At the ML-r2SCAN+U, with HSE06's ε∞ level, ScAlB2O6 (#15) shows a static dielectric constant κ of 10.7.
According to ML-HSE, Na4WSe4S (#33) has a predicted E_gap of 1.89 eV.
At the ML-r²SCAN level, Nb2CAs (#194) (remark: without LO-TO splitting) shows an ω_max(Γ) of 589 cm^-1.
At the ML-r²SCAN level, the amorphous ZrO2/NiTl interface (remark: a learned potential made the glass; this method failed a lab check) shows a Φ_m,eff of 3.98 eV.